The numbers that follow are not calculations or measurements: all are machine-learned estimates of what the specified method would give. Some random noise has been added.

ML-predicted r2SCAN puts the segregation energy (minimum dopant energy over interface sites minus its energy within the semiconductor) for an extra C atom between lattice sites at the interface between MgPd and Si(111) (remark: an idealized interface) at -1.42 eV.
We report the ML-predicted HSE06 defect binding energy (pair and separate parts all uncharged, positive means bound) for silicon with Hf occupying one Si site sitting right next to the Ti interstitial as 0.9 eV.
The ML-predicted r2SCAN number for the best-site segregation energy of the Zr interstitial at the SiGe(001) face beneath a layer of VSi2 (remark: an idealized interface) is about -3.24 eV.
The binding energy (cost of moving the two defects far apart, all species neutral) that ML-predicted HSE06 assigns to cubic BN containing the W_B substitutional defect and Ba on the B sublattice as nearest neighbours is about 1.1 eV.
With exchange and correlation described by ML-predicted r2SCAN, the segregation energy (best interface site versus semiconductor bulk, negative values favour pile-up) for interstitial Al sitting between the TiAl2 film and the Si(110) surface (remark: an idealized interface) is -2.1 eV.
For a system consisting of one Ga atom in place of a host Ge atom in the interfacial region of Sn/Ge(111) (remark: an idealized interface), the ML-predicted r2SCAN segregation energy (negative when the best interface site is more stable than a site inside the semiconductor) is -0.4 eV.
Our ML-predicted HSE06 estimate of the pair stabilization energy (energy saved by combining two neutral defects into a neutral complex) for La2O3 (P-3m1) containing an interstitial Ru atom and a single Mn atom replacing La as nearest neighbours is 2.9 eV.
Next is the NiAl(110)/WSi-ended W5Si3(110) (W5Si3 structure) interface with a sheet density of 3.7e14 H atoms per cm² (remark: not checked against measurements), where ML-predicted r2SCAN puts the work of separation after relaxation at 2.58 J/m².
Within ML-predicted r2SCAN, the solute segregation energy (energy with the dopant at its preferred interface site less that with it in the semiconductor) for Al on a host lattice site at the interface between Mo3Si (A15) and Si(111) (remark: an idealized interface) comes to -1.24 eV.
Here the relaxed adhesion energy (work per area to split the interface, minimized over which surface keeps the impurity) for the Cd(0001)/HfO2(110) (polar orthorhombic hafnia structure) interface after the addition of F at 6.2 atoms per nm² (remark: not checked against measurements) is given by ML-predicted r2SCAN as 1.66 J/m2.
